Cd15Bi32MgO64 in C2/m / ML-HSE06 hybrid DFT / predicted E_g 2.8 eV
OSZn2 in I-42d, no. 122, substitutional fluorine impurity at the sulfur site (FS) / ML-r²SCAN with HSE06 band edges (remark: further charges may be stable) / (+1/0) charge transition level above the VBM 2.5 eV
amorphous Hf78Ta18Al4 oxide / ML-r2SCAN meta-GGA (remark: a learned potential made the glass) / static k value 19
W(110) on a LaInO3(100) substrate / ML-r²SCAN+rVV10 with HSE06 band edges / n-type Schottky barrier 0.8 eV